Calculated results with some random noise added

Within approximate HSE06, the Zn-H pair (Zn_Al–H_i) in wurtzite AlN (P63mc) is found to have a binding energy (isolated defects minus complex) for neutral pair from neutral constituents of 4.79 eV.

The Hf-N pair (Hf_La–N_O) in hexagonal La2O3 (P-3m1) was studied in approximate HSE06 (remark: the host may rearrange around N_O(+2)), where its binding energy (isolated defects minus complex) for Hf_La^{+1} + N_O^{+2} -> (Hf_La-N_O)^{+3} equals 0.61 eV.

Interstitial H next to interstitial O in monoclinic ZrO2 (P21/c) was studied in approximate HSE06, where its binding energy (isolated defects minus complex) for H_i^{-1} + O_i^{-2} -> (H_i-O_i)^{-3} equals -0.39 eV.

Within approximate HSE06, S on C's site next to Sn on C's site in C (Fd-3m) is found to have a binding energy (isolated defects minus complex) for p-type limit, E_F = E_v of -0.96 eV.

Within approximate HSE06, the La-Ti pair (La_Hf–Ti_Hf) in HfO4Si (I41/amd) is found to have a binding energy (isolated defects minus complex) for La_Hf^{+1} + Ti_Hf^{0} -> (La_Hf-Ti_Hf)^{+1} of 0.35 eV.

The S-vacancy pair (S_N–Vac_B) in BN (F-43m) was studied in approximate HSE06, where its binding energy (isolated defects minus complex) for E_F = E_v + E_g/2 equals 4.27 eV.

Within approximate HSE06, B on Ga's site next to a vacancy of N in wurtzite GaN (P63mc) is found to have a binding energy (isolated defects minus complex) for neutral pair from neutral constituents of 0.88 eV.

Within approximate HSE06, the F-Ga pair (F_O–Ga_Al) in θ-Al2O3 (C2/m) is found to have a binding energy (isolated defects minus complex) for E_F = E_v + E_g/2 of 0.16 eV.

The F-Sc pair (F_C–Sc_Si) in 4H-CSi was studied in approximate HSE06, where its binding energy (isolated defects minus complex) for neutral pair from neutral constituents equals 4.19 eV.

The Mg-H pair (Mg_Ti–H_i) in rutile O2Ti (P42/mnm) was studied in approximate HSE06 (remark: sensitive to the host's soft mode; the host may rearrange around Mg_Ti–H_i(+1)), where its binding energy (isolated defects minus complex) for Mg_Ti^{0} + H_i^{+1} -> (Mg_Ti-H_i)^{+1} equals 0.85 eV.

Mg on Hf's site next to Y on Hf's site in monoclinic HfO2 (P21/c) was studied in approximate HSE06, where its binding energy (isolated defects minus complex) for n-type limit, E_F = E_c equals -0.12 eV.

The Ca-vacancy pair (Ca_Ga–Vac_O) in monoclinic Ga2O3 was studied in approximate HSE06, where its binding energy (isolated defects minus complex) for E_F = E_v + E_g/2 equals 1.04 eV.

Within approximate HSE06, Mo on W's site next to a vacancy of W in 2H-WSe2 (P63/mmc) is found to have a binding energy (isolated defects minus complex) for n-type limit, E_F = E_c of 0.17 eV.

The Na-Na pair (Na_Ca–Na_Ca) in CaF2 (Fm-3m) was studied in approximate HSE06, where its binding energy (isolated defects minus complex) for E_F = E_v + E_g/2 equals -0.62 eV.

F on O's site next to F on O's site in ZrSiO4 (I41/amd) was studied in approximate HSE06 (remark: the host may rearrange around F_O(-1)), where its binding energy (isolated defects minus complex) for F_O^{-1} + F_O^{-1} -> (F_O-F_O)^{-2} equals -0.86 eV.

Within approximate HSE06, the Ga-H pair (Ga_Sn–H_i) in α-OSn is found to have a binding energy (isolated defects minus complex) for p-type limit, E_F = E_v of 1.51 eV.

Within approximate HSE06, Li on Mg's site next to a vacancy of Mg in MgO (Fm-3m) is found to have a binding energy (isolated defects minus complex) for Li_Mg^{0} + Vac_Mg^{0} -> (Li_Mg-Vac_Mg)^{0} of 0.94 eV.

The N-N pair (N_O–N_O) in rhombohedral AlLaO3 (R-3c) was studied in approximate HSE06, where its binding energy (isolated defects minus complex) for neutral pair from neutral constituents equals 1.48 eV.

Within approximate HSE06, the Be-vacancy pair (Be_Ga–Vac_Sb) in zinc-blende GaSb (F-43m) (remark: the host may rearrange around Be_Ga–v_Sb(-2); v_Sb(-1) can rearrange into a lower defect; v_Sb can rearrange into a lower defect) is found to have a binding energy (isolated defects minus complex) for Be_Ga^{-1} + Vac_Sb^{-1} -> (Be_Ga-Vac_Sb)^{-2} of -0.04 eV.

The C-Ge pair (C_O–Ge_Si) in alpha-quartz O2Si (P3221) was studied in approximate HSE06 (remark: C_O–Ge_Si can rearrange into a lower defect), where its binding energy (isolated defects minus complex) for C_O^{0} + Ge_Si^{0} -> (C_O-Ge_Si)^{0} equals 0.93 eV.

The Sc-Si pair (Sc_Hf–Si_Hf) in ordered Hf0.5Zr0.5O2 (Pc) (atomically ordered alloy) was studied in approximate HSE06 (remark: some electrons of Sc_Hf–Si_Hf(-3) may be the host's own; some electrons of Si_Hf(-2) may be the host's own), where its binding energy (isolated defects minus complex) for Sc_Hf^{-1} + Si_Hf^{-2} -> (Sc_Hf-Si_Hf)^{-3} equals -0.21 eV.

Within approximate HSE06, the As-B pair (As_Ga–B_Ga) in zinc-blende AsGa (F-43m) is found to have a binding energy (isolated defects minus complex) for As_Ga^{+1} + B_Ga^{0} -> (As_Ga-B_Ga)^{+1} of -0.05 eV.

Within approximate HSE06, the vacancy-H pair (Vac_O–H_i) in Cu2O (Pn-3m) (remark: the atom fills the vacancy) is found to have a binding energy (isolated defects minus complex) for Vac_O^{0} + H_i^{+1} -> (Vac_O-H_i)^{+1} of 1.07 eV.

The Sn-vacancy pair (Sn_Zn–Vac_Zn) in B4 OZn was studied in approximate HSE06, where its binding energy (isolated defects minus complex) for neutral pair from neutral constituents equals 5.36 eV.